Output of a DFT surrogate for materials that may not exist (not simulated directly).

| formula | space group | case | functional | remark | result |
|---|---|---|---|---|---|
| B10O24Cl2GeP2 | C2/c | - | ML-r2SCAN+rVV10 | - | formation energy from the elements -2.26 eV/atom |
| thorium germanate (ThGeO4) | P21/c | (011) slab | ML-DFT-r2SCAN | - | E_surf 0.96 J m-2 |
| La3AlO6 (lanthanum aluminum oxide) | Cmc21 | - | ML-DFT-r2SCAN | - | conduction-band effective mass 2.18 m0 |
| amorphous Fe0.8Nb0.2O1.7 on single-layer MoS2 | - | - | ML-r2SCAN with hybrid band edges | a learned potential made the glass; this method failed a lab check | E_c(Fe0.8Nb0.2O1.7) - E_c(MoS2) 0.86 eV |
| SrRu2Ge2 (strontium ruthenium germanide) | I4/mmm | - | ML-DFT-r2SCAN | - | predicted energy band gap 0.00 eV |
| CuAl(001)/CaAgP(10-10) stack | - | - | ML-r2SCAN+rVV10 with HSE06 band edges | this method failed a lab check | n-type Schottky barrier 0.07 eV |
| Sn4PtSSe2 | P2/m | - | ML-DFT-r2SCAN | - | modulus of rigidity 28.2 GPa |
| tin ditelluride (SnTe2) | P-3m1 | - | ML-r2SCAN+rVV10 | - | isotropic average of the lattice thermal conductivity tensor at room temperature without isotopic disorder (phonon Boltzmann equation, r2SCAN meta-GGA) 2.85 W/m·K |
| GaZr2SbO8 | Immm | N_O defect | ML-DFT-HSE06 | further charges may be stable | acceptor ionization energy (0/-1) 1.98 eV |
| Ag3B2 | R-3m | - | ML-r2SCAN, quasi-harmonic to first order | - | r²SCAN orientation-averaged coefficient of linear thermal expansion at room temperature 16.5 ×10⁻⁶ K⁻¹ |
| Li3AlCr2O6(AsO4)2 | Pm | - | ML-DFT-r2SCAN | without LO-TO splitting | highest-frequency Γ mode without LO–TO splitting 1048 cm-1 |
| HfZrCoNi intermetallic | Amm2 | - | ML-DFT-r2SCAN | - | bulk modulus K 146 GPa |
| Ba4CuSbSeN4 | Cmcm | - | ML-r2SCAN+rVV10 | - | bulk modulus K 61 GPa |
| Rb4CaBr6 (rubidium calcium bromide) | R-3c | (01-12) slab, from the bulk band edges | ML-DFT-HSE06 | - | ionization energy 6.27 eV |
| La6V3Ir7Au2 | P-4m2 | (110) surface | ML-RPBE | - | CO adsorption energy (RPBE) -1.97 eV |
| single-layer PtSe2/Fe(110) interface | - | - | ML-r2SCAN+rVV10 | - | unrelaxed W_sep 1.81 J m-2 |